Learned estimates of DFT results for known or invented materials:

formula, symmetry, case, functional, remark, result
BeTe, P-4c2, interstitial Zn, "an ML model of the study of a defect (r²SCAN, against HSE06's band edges)", further charges may be stable, "defect formation energy (DFE) with E_F at the center of the band gap, under defect-favoring growth conditions 3.6 eV"
CaMn2Co5, R3, -, ML-r²SCAN, -, free-carrier plasma frequency 3.2 eV
BaAg2SiS4, I222, (010) face, an ML model of the study of adsorption in HSE06+D4 (starting from r²SCAN+rVV10's structures), -, energy of adsorption of sulfur from D4-corrected HSE06 0.5 eV
CaV2O6, C2/m, -, ML-r²SCANh, -, ε(0) 10
monolayer ZrNCl on TaSe2, -, -, ML-r²SCAN+rVV10, -, ideal work of separation (unrelaxed) 0.2 J m⁻²
Ti3Ge7O20, Cmmm, -, ML-r²SCAN, -, effective mass of holes 1.6 m_e
AuCd2GaSe4, P-1, -, ML-HSEsol, -, optical dielectric constant 6.8
La4TeC2O, Pnma, (001) face, ML-r²SCAN, -, surface energy γ 0.6 J m⁻²
Nb3MnOs, R-3m, (10-14) face, ML-r²SCAN, -, work function 3.8 eV
EuLaCuTe3, Pnma, -, ML-r²SCAN, -, optical dielectric constant 10
Bi3Ti/a-Al2O3, -, -, ML-r²SCAN, a learned potential made the glass, work of separation W_sep without relaxation 0.3 J m⁻²
"Ta3Ag/a-ZrO2, with 2 interfacial O atoms per nm²", -, -, ML-r²SCAN, a learned potential made the glass, work of separation W_sep without relaxation 3.1 J m⁻²
Sb5AlGeO12, C2, -, ML-r²SCAN, -, estimated VBM–CBM gap 3.3 eV
Ca4N2BrF, Pm, -, ML-r²SCAN, -, average electron effective mass 0.5 m_e
Hf3Ag4P3, Pnma, -, ML-r²SCAN, -, modulus of rigidity 49 GPa
Si0.625Ge0.34375Sn0.03125/AlAs0.1875P0.5625Sb0.25 interface (substrate: In0.5625Ga0.4375P(110)), -, -, ML-HSE06 + SOC, this method failed a lab check, electron barrier from Si0.625Ge0.34375Sn0.03125 into AlAs0.1875P0.5625Sb0.25 0.1 eV
KPb4Se5, C2/m, (001) face, ML-r²SCAN, -, surface energy γ 0.2 J m⁻²
monolayer BiOCl on TiSe2, -, -, ML-r²SCAN+rVV10, -, ideal work of separation (unrelaxed) 0.2 J m⁻²
C16H17ClN2O3, P-1, -, ML-HSE, -, estimated VBM–CBM gap 3.5 eV
ZrGe2 on ZnO(000-1), -, -, ML-r²SCAN, -, interface energy -2.6 J m⁻²
Sc3Be on amorphous ZrO2, -, -, ML-r²SCAN, a learned potential made the glass, work of separation W_sep without relaxation 4.9 J m⁻²
RbTl2InBr6, R-3, -, ML-r²SCAN+rVV10, -, effective mass of holes 2.9 m_e
ScRh3/AlGaAs2 (110), -, -, ML-r²SCAN, -, interface energy -0.1 J m⁻²
amorphous FeMoSiB (atomic ratio Fe:Mo:Si:B = 77:5:6:12), -, -, ML-r²SCAN, a learned potential made the glass, ρ 7.5 g/cm3